ML-r2SCAN+D3 gives a-As21Te79 (remark: a learned potential made the glass) a form. energy of 0.12 eV/atom. ML-r2SCAN+D3 predicts that a-Ge21Te55Se24 (remark: a learned potential made the glass) has a form. energy of 0.00 eV/atom. ML-DFT-r2SCAN predicts that a-(Sc2O3)0.374(SiO2)0.473(Al2O3)0.153 (remark: a learned potential made the glass) has a form. energy of -3.32 eV/atom. ML-DFT-r2SCAN gives a-(Al2O3)0.338(SiO2)0.552(Sc2O3)0.041(MgO)0.069 (remark: a learned potential made the glass) a form. energy of -3.05 eV/atom.